# ML estimates

| Crystal | Symmetry | Case | Theory | Remark | Result |
|---|---|---|---|---|---|
| CsTi12MnSe10 | R3m | - | ML-r²SCAN+rVV10 | - | shear modulus 38.3 GPa |
| a-Si0.53P0.29B0.18O2.06 | - | - | ML-r²SCAN+rVV10 | a learned potential made the glass | Young's modulus 54 GPa |
| MgZnS2 | P-4m2 | Mn on Mg's site | ML-HSE06 | further charges may be stable | transition level above valence band (+1/0) 0.15 eV |
| 6H-SiC(000-1) covered by erbium | - | - | ML-r²SCAN | - | interface energy 0.80 J/m² |
| fcc copper(111) on a rhombohedral Ba3W2O9(11-20) substrate | - | - | ML-r²SCAN+rVV10 with HSE06 band edges | this method failed a lab check | electron barrier 2.21 eV |
| In0.25Al0.75As0.4375Sb0.5625/In0.5Ga0.5As0.5625Sb0.4375 heterostructure, strained to InAs (110) | - | - | ML-HSE06 + SOC | this method failed a lab check | electron barrier from the first layer into the second -0.87 eV |
| trigonal YbAl2Ge2 | #164 | - | ML-r²SCAN | - | plasma frequency 2.57 eV |
| monoclinic LaGaO2(20-1) surface | #12 | - | ML-r²SCAN | - | work function 3.33 eV |
| hexagonal calcium zirconium hexafluoride | #190 | - | ML-r²SCAN | - | static permittivity 10.5 |
| tetragonal Mg5In4Al | #123 | - | ML-r²SCAN | - | energy of formation -0.09 eV/atom |
| osmium(0001) on a tantalum pentoxide (100) substrate | - | - | ML-r²SCAN+rVV10 | this method failed a lab check | work of separation 1.36 J/m² |
| SbMn gate electrode on a-HfO2 | - | - | ML-r²SCAN | a learned potential made the glass | unrelaxed work of separation 0.30 J/m² |
| BaCa3Mg8 | R3m | - | ML-r²SCAN | - | phonon-limited resistivity at 300 K 21.8 μΩ cm |
| c-BN(110) covered by tantalum disulfide | - | - | ML-r²SCAN | - | interface energy 2.74 J/m² |
| Al0.25Ga0.75As0.875Sb0.125/In0.8125Al0.1875P heterostructure, strained to Ge (110) | - | - | ML-HSE06 + SOC | this method failed a lab check | electron barrier from the first layer into the second -0.11 eV |
| Pd(001) on CaTiO3(100) (orthorhombic perovskite structure) | - | - | ML-r²SCAN+rVV10 with HSE06 band edges | - | electron barrier 0.61 eV |
| PdRu2O2(PO4) | C2 | (100) surface | ML-r²SCAN | - | surface energy 1.09 J/m2 |
| orthorhombic La2Si7C5N4F2 | #36 | - | ML-r²SCAN | - | hole mass 1.45 m_e |
| tetragonal CuSr11Al4O16F4 | #89 | for T = 300 K | ML-r²SCAN | - | isotopically pure lattice thermal conductivity 1.77 W/(m K) |
| orthorhombic NbSiO4 | #38 | C_O center | ML-r²SCAN with HSE06 band edges | further charges may be stable | transition level above valence band (0/-1) 1.26 eV |
| TiSi2O6 | C2/c | (110) surface | ML-r²SCAN+rVV10 | - | ionization energy 7.75 eV |
| CsLiHgTe2 | I-4m2 | - | ML-r²SCAN | - | electronic permittivity by r2SCAN 6.68 |
| Zn0.125Cd0.1875Mg0.6875Se/Al0.5625Ga0.4375Sb heterostructure, strained to In0.25Al0.75As (001) | - | - | ML-HSE06 + SOC | this method failed a lab check | electron barrier from the first layer into the second 0.24 eV |
| hexagonal tungsten carbide (11-20) on hexagonal indium nitride (10-10) | - | - | ML-r²SCAN+rVV10 | this method failed a lab check | work of separation 2.93 J/m² |
| tetragonal selenium monosulfide | #84 | Se_i center | ML-HSE06 | further charges may be stable | transition level above valence band (+1/0) 0.63 eV |
| a-Zn0.84Mg0.16Ox | - | - | ML-r²SCAN | a learned potential made the glass | static dielectric constant 11.5 |
| β-Ga2O3/β-Al0.25In0.5Ga1.25O3 heterostructure, strained to β-In0.25Ga1.75O3 (001) | - | - | an ML model of a dielectric-dependent hybrid + SOC | this method failed a lab check | hole barrier from the first layer into the second -0.10 eV |
| amorphous Ta89W11 oxide | - | - | ML-r²SCAN+rVV10 | a learned potential made the glass | formation energy -2.93 eV/atom |
| Hf2GeSi | Pmn21 | - | ML-r²SCAN | - | estimated band gap 0.00 eV |
| orthorhombic SrRhAs2(010) surface | #44 | - | ML-RPBE | - | adsorption energy of OH by RPBE -0.80 eV |
| film of a-Tm0.8Ga0.2O1.5 on ML tungsten disulfide | - | - | ML-r²SCAN with hybrid band edges | a learned potential made the glass; this method failed a lab check; 4f levels left out | electron barrier 2.48 eV |
| Te(C2O4)2·2H2O | C2/c | (10-1) surface, from the bulk band edges | ML-HSE06 | - | ionization energy 7.67 eV |